Estimated by a model fitted to DFT

formula  method  remark  work of separation W_sep [J m⁻²]
ScS(100)/BaTe(100) junction  surrogate r²SCAN+rVV10  this method failed a lab check: work of separation  0.4
Mg(0001)/KO(111) junction  surrogate r²SCAN+rVV10  this method failed a lab check: work of separation  0.3